# A fitted model's guesses for materials that may not exist

ML-r²SCAN run on La₃AlTe₆ (Cmc2₁) finished: maximum phonon gap = 82 cm^-1
ML-r²SCAN run on AgCuIn₂Sn₂S₈ (Imm2) finished: maximum longitudinal piezoelectric strain coefficient = 2.3 pC/N
ML-r²SCAN run on Cl₅Ni₂ (C2/c) finished: resistivity × MFP, worst axis = 171 ×10⁻¹⁶ Ω m²
ML-r2SCAN+U run on Ra2CoIrO6 (P-1) finished: 44 component of the elastic stiffness tensor in Voigt notation = 39.1 GPa
ML-r2SCAN+U run on MgMnPdO4 (Imma), at 300 K finished: thermal-conductivity-weighted median phonon lifetime = 28.0 ps
ML-r2SCAN+rVV10 shifted to the HSE06 gap run on Cs₂TiBr₂I₄ (I4/mmm) finished: n(E ⊥ c) at 589 nm = 2.61
ML-r2SCAN+rVV10 run on Sr₂TiO₄(001) with a Na₂Te(111) overlayer finished: closest atomic contact across the interface = 2.25 Å
ML-r²SCAN run on Rh₄O₃ (P1̄) finished: 13 component of the elastic stiffness tensor in Voigt notation = 170 GPa
ML-HSE run on BaGe2S3 (Pnma) finished: estimated smallest valence-to-conduction band separation at the same k-point = 2.10 eV
ML-r2SCAN+rVV10 shifted to the HSE06 gap run on C₂₉H₃₅PO₆ (P1) finished: direct contribution to the absorption coefficient at 589 nm = 0.0 per μm
ML-r²SCAN run on BiMoO (Cmc2₁) finished: E_coh = 4.42 eV atom⁻¹
ML-r²SCAN run on Sc₂MoO (R3̄m) finished: real part of the dielectric function at 633 nm = 3.3
ML-r²SCAN run on V₂CrNiC₂ (Cmmm) finished: D(EF) = 0.532 per eV per atom
ML-r²SCAN run on Fe₁₂RuGe₃ (Pm3̄m) finished: maximum phonon frequency = 299 cm^-1
ML-r²SCAN run on BeSiSbP (I2₁2₁2₁) finished: Eb (hole polaron) = 3.4 meV
ML-r2SCAN+U run on Ca₄VO₅ (I4/m) finished: largest atomic magnetic moment = 2.31 Bohr magnetons